# ML estimates for known or invented materials

At the ML-r²SCAN level, Ag3BO3 [R32, #155] shows an atomisation energy per atom of 4.30 eV atom⁻¹.
According to ML-r²SCAN, intermetallic TaTiZnCu [Amm2, #38] has an atomisation energy per atom of 4.54 eV atom⁻¹.
At the ML-r²SCAN level, intermetallic NiHfTi5 [P4/mmm, #123] shows an atomisation energy per atom of 4.98 eV atom⁻¹.
At the ML-r²SCAN level, Y2BrF5 [Pm] shows an atomisation energy per atom of 5.81 eV atom⁻¹.
According to ML-r²SCAN, La2Ni4As3 [I-4m2] has an atomisation energy per atom of 4.78 eV atom⁻¹.
At the ML-r²SCAN level, intermetallic La2Ag3Ga [Pmm2, #25] shows an atomisation energy per atom of 3.60 eV atom⁻¹.
According to ML-r²SCAN, the hafnium aluminum telluride Hf6AlTe2 [P-62m, #189] has an atomisation energy per atom of 5.63 eV atom⁻¹.
At the ML-r²SCAN level, the lithium titanium telluride Li7Ti2Te [I4/mmm, #139] shows an atomisation energy per atom of 2.49 eV atom⁻¹.
According to ML-r²SCAN, the yttrium rhodium hydride Y3RhH5 [Pmmm, #47] has an atomisation energy per atom of 3.99 eV atom⁻¹.
According to ML-r2SCAN+rVV10, C11H22BrNO2 [P21, #4] has an atomisation energy per atom of 4.30 eV atom⁻¹.
At the ML-r²SCAN level, intermetallic YRh4Bi [F-43m, #216] shows an atomisation energy per atom of 5.08 eV atom⁻¹.
At the ML-r²SCAN level, MgSc3Zn2Pd3Ru3 [C2] shows an atomisation energy per atom of 4.54 eV atom⁻¹.
At the ML-r²SCAN level, Na2SGa [Pnnm, #58] shows an atomisation energy per atom of 2.82 eV atom⁻¹.
At the ML-r2SCAN+rVV10 level, intermetallic CsKLiBi [P-3m1, #164] shows an atomisation energy per atom of 2.03 eV atom⁻¹.
At the ML-r²SCAN level, BiZn2SbO6 [P21/c, #14] shows an atomisation energy per atom of 4.01 eV atom⁻¹.
At the ML-r2SCAN+rVV10 level, NiC8H12S4 [C2/m, #12] shows an atomisation energy per atom of 4.34 eV atom⁻¹.
According to ML-r²SCAN, PaCe3Sr3KAs8 [R-3m, #166] has an atomisation energy per atom of 4.38 eV atom⁻¹.
At the ML-r²SCAN level, Zr3Nb3Si5Ru4 [Immm] shows an atomisation energy per atom of 6.45 eV atom⁻¹.
According to ML-r²SCAN, the yttrium copper fluoride YCuF4 [P4/nbm, #125] has an atomisation energy per atom of 5.21 eV atom⁻¹.
According to ML-r2SCAN+rVV10, the zinc cadmium nickel arsenide ZnCdNi10As8 [P63/mmc, #194] has an atomisation energy per atom of 4.06 eV atom⁻¹.
According to ML-r2SCAN+rVV10, Sr3Ag2Bi3 [Cmcm] has an atomisation energy per atom of 3.18 eV atom⁻¹.
At the ML-r²SCAN level, intermetallic CaLa2Ir9 [R-3m, #166] shows an atomisation energy per atom of 6.64 eV atom⁻¹.
According to ML-r2SCAN+rVV10, IrBi4Cu2YS2O11 [P-6m2, #187] has an atomisation energy per atom of 4.61 eV atom⁻¹.
According to ML-r2SCAN+rVV10, LaK2TeBr3 [P-31m, #162] has an atomisation energy per atom of 3.79 eV atom⁻¹.
According to ML-r2SCAN+rVV10, the strontium rhodium nitride Sr8RhN2 [C2/m, #12] has an atomisation energy per atom of 3.20 eV atom⁻¹.
At the ML-r²SCAN level, Co5Ge4 [I4/mmm] shows an atomisation energy per atom of 4.30 eV atom⁻¹.
At the ML-r²SCAN level, Ba10SrIn2O5 [Cmmm] shows an atomisation energy per atom of 3.97 eV atom⁻¹.
According to ML-r²SCAN, the zinc silver antimonide Zn3Ag10Sb4 [P-1, #2] has an atomisation energy per atom of 2.53 eV atom⁻¹.
At the ML-r2SCAN+rVV10 level, intermetallic YIr2 [P6/mmm, #191] shows an atomisation energy per atom of 7.12 eV atom⁻¹.
At the ML-r²SCAN level, intermetallic Au4In3 [P1, #1] shows an atomisation energy per atom of 3.15 eV atom⁻¹.
At the ML-r²SCAN level, intermetallic Ba3Zn4Ga4 [I-43m, #217] shows an atomisation energy per atom of 2.45 eV atom⁻¹.
According to ML-r²SCAN, GeSb2O6 [Pnnm] has an atomisation energy per atom of 4.41 eV atom⁻¹.